Learned estimates of DFT results for possibly hypothetical materials:

Calculations on a-Si35.5Hf3.9O24.2N36.4 with ML-r²SCAN+rVV10 (remark: a learned potential made the glass) yield a mass per unit volume of 3.54 g cm⁻³. Calculations on the interface between NbAu2 and InGaAs2 (001) with ML-r2SCAN yield an energy per unit interface area of 1.00 J/m2. With ML-r²SCAN+rVV10 with HSE06 band edges, we obtain for the single-layer PbI2/TaN (110) interface (remark: this method failed a lab check) a Schottky barrier to the conduction band of 1.04 eV. With ML-r2SCAN, we obtain for a dilute Hf impurity in W a solution energy E_sol (elemental solute reference) of -0.17 eV. Calculations on tetragonal LaOF (101)/PbFCl-type LaSF (101), lattice match 3 with ML-r²SCAN+rVV10 with HSE06 band edges yield a valence band step from LaSF to LaOF of -1.23 eV. With ML-r²SCAN with HSE06 band edges, we obtain for the interface between ZrOs and 3C-SiC (110) (remark: this method failed a lab check) a Schottky barrier to the conduction band of 0.43 eV. With ML-r2SCAN, we obtain for BaSrCaGe2O7 (P2_1) a hole eff. mass of 6.7 m0. With ML-r²SCAN with HSE06 band edges, we obtain for the interface between Sr and AlN (000-1) (remark: this method failed a lab check) a Schottky barrier to the conduction band of 3.35 eV.